Output of a DFT surrogate for known or invented materials

When a film of InNi on amorphous SiO2 is calculated with ML-DFT-r2SCAN (remark: a learned potential made the glass; this method failed a lab check), the effective work function is 4.1 eV.